Machine-learning estimates, not calculations

Formula & Symmetry & Case & Theory & Remark & Result \\
\hline
2H-WS2 & P63/mmc & Mo on W's site next to Re on W's site & ML-estimated HSE06 hybrid DFT & shallow levels aren't counted & E(0/-1) - E$_{VBM}$ 1.51 eV \\
monoclinic HfO$_2$ & - & Se replacing O next to Mg replacing Hf & estimated HSE06 hybrid DFT & shallow levels aren't counted & E(+6/+4) - E$_{VBM}$ 0.49 eV \\
Si$_2$N$_2$O & Cmc2$_1$, no. 36 & Sn replacing Si next to As replacing O & ML-HSE06 hybrid DFT & shallow levels aren't counted & E(-1/-2) - E$_{VBM}$ 5.97 eV \\
4H-SiC & - & vanadium replacing Si next to Ga replacing C & ML-predicted HSE06 hybrid DFT & shallow levels aren't counted & E(-1/-2) - E$_{VBM}$ 2.92 eV \\
wurtzite GaN & - & missing Ga atom next to Ta replacing Ga & ML-estimated HSE06 hybrid DFT & shallow levels aren't counted & E(0/-1) - E$_{VBM}$ 1.52 eV \\
w-AlN & - & interstitial Ni atom next to C replacing N & estimated HSE06 hybrid DFT & shallow levels aren't counted & E(+1/0) - E$_{VBM}$ 2.08 eV \\
zinc-blende GaAs & F-43m & F on As's site next to interstitial Be & estimated HSE06 hybrid DFT & shallow levels aren't counted & E(+2/0) - E$_{VBM}$ 0.56 eV \\
ZB InP & - & Ga replacing P next to As replacing In & surrogate HSE06 hybrid DFT & shallow levels aren't counted & E(+1/0) - E$_{VBM}$ 0.43 eV \\
Si-I & - & Ag–vacancy pair & estimated HSE06 hybrid DFT & shallow levels aren't counted & E(+1/0) - E$_{VBM}$ 0.14 eV \\
ordered Hf$_{0.5}$Zr$_{0.5}$O$_2$ & Pc, no. 7 & missing Hf atom next to La replacing Hf, compositionally ordered alloy & surrogate HSE06 hybrid DFT & shallow levels aren't counted & E(-1/-2) - E$_{VBM}$ 1.89 eV \\
monoclinic Ga$_2$O$_3$ & - & O self-interstitial next to a missing Ga atom & ML-estimated HSE06 hybrid DFT & shallow levels aren't counted & E(+1/0) - E$_{VBM}$ 1.58 eV \\
fluorite CaF$_2$ & - & Zn replacing Ca next to Sr replacing Ca & ML-HSE06 hybrid DFT & shallow levels aren't counted & E(+1/0) - E$_{VBM}$ 1.22 eV \\
α-Al$_2$O$_3$ & - & O self-interstitial next to Cl replacing O & estimated HSE06 hybrid DFT & shallow levels aren't counted & E(+1/-1) - E$_{VBM}$ 3.68 eV \\
monoclinic ZrO2 & P21/c & Cl on O's site next to interstitial Li & surrogate HSE06 hybrid DFT & shallow levels aren't counted & E(+2/+1) - E$_{VBM}$ 4.66 eV \\
cubic Y$_2$O$_3$ & Ia$\bar{3}$, no. 206 & W replacing Y next to Ga replacing Y & surrogate HSE06 hybrid DFT & shallow levels aren't counted & E(+3/+2) - E$_{VBM}$ 2.43 eV \\
BN & F-43m & interstitial Cr next to interstitial Ni & ML-HSE06 hybrid DFT & shallow levels aren't counted & E(+2/+1) - E$_{VBM}$ 2.32 eV \\